NbS3 (P21/c), Cl on S's site, in the growth that favours it most
functional: ML-r2SCAN+rVV10 with HSE06 band edges
remark: further charges may be stable
energy of defect formation with the Fermi level at the gap centre: 1.10 eV